Surrogate-model predictions

cubic LaMg₃ (111)/rhombohedral NaInS₂ (101̄4) stack
functional: ML-estimated r2SCAN+rVV10
remark: this method failed a lab check: work of separation
work of separation: 1.8 J/m²

tetragonal CoGa₃ (111)/hexagonal ZrNi₃ (0001) stack
functional: ML-estimated r2SCAN+rVV10
work of separation: 3.3 J/m²

cubic Mo (100)/orthorhombic CuSe₂ (101) stack
functional: ML-estimated r2SCAN+rVV10
work of separation: 4.6 J/m²

P4/nmm AcOCl(001) on P21/c ZrO2(111)
functional: ML-estimated r2SCAN+rVV10
work of separation: 0.5 J/m²

cubic V (100)/hexagonal Ti (0001) stack
functional: ML-estimated r2SCAN+rVV10
work of separation: 4.3 J/m²

hexagonal TaGe₂ (101̄0)/cubic Ta (110) stack
functional: ML-estimated r2SCAN+rVV10
work of separation: 4.1 J/m²

tetragonal AgGaTe₂ (110)/tetragonal CdSnAs₂ (101) stack
functional: ML-estimated r2SCAN+rVV10
work of separation: 0.6 J/m²

Fm-3m NiSi2(110) on Pa-3 SrN2O6(110)
functional: ML-estimated r2SCAN+rVV10
remark: this method failed a lab check: work of separation
work of separation: 0.8 J/m²

tetragonal RuO₂ (100)/monoclinic YTaO₄ (001) stack
functional: ML-estimated r2SCAN+rVV10
remark: this method failed a lab check: work of separation
work of separation: 1.2 J/m²

Cd(0001) on Mo2B(101) (CuAl2 structure)
functional: ML-estimated r2SCAN+rVV10
remark: this method has passed no lab check, and failed one on pairs that react
work of separation: 2.4 J/m²

P21/c Sr2B2O5(001) on R-3c InF3(10-14)
functional: ML-estimated r2SCAN+rVV10
work of separation: 2.1 J/m²

tetragonal TaO₂ (100)/orthorhombic ScGe₂ (001) stack
functional: ML-estimated r2SCAN+rVV10
work of separation: 1 J/m²

rhombohedral MoB₂ (101̄1)/cubic VN (100) stack
functional: ML-estimated r2SCAN+rVV10
work of separation: 2.8 J/m²

cubic Cu (100)/orthorhombic Cs₂S (100) stack
functional: ML-estimated r2SCAN+rVV10
remark: this method failed a lab check: work of separation
work of separation: 0.5 J/m²

P63/mmc Dy(10-11) on I41/amd ThSiO4(100)
functional: ML-estimated r2SCAN+rVV10
remark: this method failed a lab check: work of separation
work of separation: 1.9 J/m²

tetragonal Nb₃Si (110)/cubic LaPd₃ (110) stack
functional: ML-estimated r2SCAN+rVV10
work of separation: 3.9 J/m²

cubic Rh (111)/cubic LaTe (100) stack
functional: ML-estimated r2SCAN+rVV10
work of separation: 2.7 J/m²

orthorhombic SrGd₂O₄ (100)/trigonal La₂O₂S (0001) stack
functional: ML-estimated r2SCAN+rVV10
work of separation: 0.7 J/m²

interface between Pb (001) and TaN (001) (rock salt structure)
functional: ML-estimated r2SCAN+rVV10
remark: this method has passed no lab check, and failed one on pairs that react
work of separation: 1 J/m²

tetragonal KrF₂ (101)/monoclinic ZrS₃ (001) stack
functional: ML-estimated r2SCAN+rVV10
work of separation: 0.2 J/m²

Pnnm Zr2Se(100) on Cmcm NaAlF4(010)
functional: ML-estimated r2SCAN+rVV10
remark: this method failed a lab check: work of separation
work of separation: 0.3 J/m²

hexagonal ZrB₂ (101̄1)/cubic TiRu (110) stack
functional: ML-estimated r2SCAN+rVV10
work of separation: 4.8 J/m²

cubic ScB₁₂ (100)/orthorhombic WP₂ (010) stack
functional: ML-estimated r2SCAN+rVV10
work of separation: 1.9 J/m²

P63/mmc Be(10-11) on I-42d CuBSe2(103)
functional: ML-estimated r2SCAN+rVV10
remark: this method failed a lab check: work of separation
work of separation: 1.1 J/m²

hexagonal MoN (112̄0)/cubic ScAl₃ (111) stack
functional: ML-estimated r2SCAN+rVV10
work of separation: 3.6 J/m²

Pm-3m YPt3(111) on Fm-3m K2S(111)
functional: ML-estimated r2SCAN+rVV10
remark: this method failed a lab check: work of separation
work of separation: 0.7 J/m²

hexagonal MoC (101̄0)/hexagonal MoS₂ (0001) stack
functional: ML-estimated r2SCAN+rVV10
remark: this method failed a lab check: work of separation
work of separation: 0.6 J/m²

P6/mmm YB2(11-20) on R-3c LaCuO3(01-12)
functional: ML-estimated r2SCAN+rVV10
work of separation: 5.8 J/m²

cubic LaPt₂ (100)/cubic PbS (100) stack
functional: ML-estimated r2SCAN+rVV10
remark: this method failed a lab check: work of separation
work of separation: 1.5 J/m²

hexagonal Pd₂Si (101̄0)/orthorhombic RuB₂ (110) stack
functional: ML-estimated r2SCAN+rVV10
work of separation: 3.3 J/m²

hexagonal Dy (101̄0)/orthorhombic Gd₃GaO₆ (110) stack
functional: ML-estimated r2SCAN+rVV10
remark: this method failed a lab check: work of separation
work of separation: 2 J/m²

orthorhombic PdSi (101)/tetragonal BaS₃ (101) stack
functional: ML-estimated r2SCAN+rVV10
remark: this method failed a lab check: work of separation
work of separation: 1 J/m²